Ga2Te3 (space group I41md, No. 109); ML-r²SCAN+rVV10; Debye characteristic temperature from the first moment of the phonon spectrum 240 K
C7H4Cl4FGaO (space group P21/m); ML-r²SCAN+rVV10 shifted to the HSE06 gap; Abbe number V_d 23.2
Sr14ZnVO16 (space group Pmmm, No. 47); ML-r²SCAN+U; E(next same-spin CB) − E(lowest CB) 0.73 eV
La4Sc2Si6O21 (space group P-1, No. 2); ML-DD-r²SCANH with spin-orbit coupling; smallest vertical gap relative to the band gap E_g, both from DD-r2SCANH 0.028 eV